Estimates for ideal, clean interfaces

Q: What does estimated r²SCAN+rVV10 give for HoRh(110)/PbTi3O7(100) (remark: this method failed a lab check: work of separation)?
A: The work of separation is 1.72 J/m².

Q: What does estimated r²SCAN+rVV10 give for Ni3Se2(10-11)/WC(11-20)?
A: The work of separation is 2.51 J/m².

Task: estimate the estimated r²SCAN+rVV10 result for GaS(0001)/BaZrO3(100).
Answer: work of separation 0.44 J/m²

Q: What does estimated r²SCAN+rVV10 give for a RuAl(110)/orthorhombic perovskite-structured NaTaO3(010) stack (remark: this method failed a lab check: a work of adhesion's change between two substrates)?
A: The work of separation is 0.79 J/m².

Q: What does estimated r²SCAN+rVV10 give for Pm-3m YZn(110) on R-3m PdCoO2(01-12)?
A: The work of separation is 3.23 J/m².

Task: estimate the estimated r²SCAN+rVV10 result for Fd-3m LiGa(110) on I-42d ZnSnSb2(110) (remark: this method failed a lab check: work of separation).
Answer: work of separation 1.46 J/m²

Q: What does estimated r²SCAN+rVV10 give for HfN(100)/Co2Si(100)?
A: The work of separation is 4.37 J/m².

Task: estimate the estimated r²SCAN+rVV10 result for BaSnO3(110)/SrZrN2(10-14).
Answer: work of separation 1.46 J/m²

Task: estimate the estimated r²SCAN+rVV10 result for LiGa(110)/TmIn3(110).
Answer: work of separation 1.69 J/m²

Task: estimate the estimated r²SCAN+rVV10 result for TiC(100)/LaSn3(100).
Answer: work of separation 1.59 J/m²

Q: What does estimated r²SCAN+rVV10 give for FeNi3(100)/cubic ZrO2(110) (remark: this method failed a lab check: work of separation)?
A: The work of separation is 1.76 J/m².

Q: What does estimated r²SCAN+rVV10 give for NaH(100)/PbTe(100)?
A: The work of separation is 0.36 J/m².